Surrogate-model predictions

Q: What does estimated r2SCAN+rVV10 give for Fd-3m LaPt2(110) on I4/mcm Mo2B(211)?
A: The W_sep is 3.4 J/m².

Task: estimate the estimated r2SCAN+rVV10 result for ScSb (100) [Fm-3m] on top of BaCu2S2 (100) [Pnma] (remark: this method failed a lab check: work of separation).
Answer: W_sep 1.4 J/m²

Q: What does estimated r2SCAN+rVV10 give for FePt (100) [P4/mmm] on top of NiSi2 (110) [Fm-3m]?
A: The W_sep is 3.9 J/m².

Q: What does estimated r2SCAN+rVV10 give for Bi2Te2Se (0001) [R-3m] on top of ZnV2O6 (201) [C2/m]?
A: The W_sep is 0.3 J/m².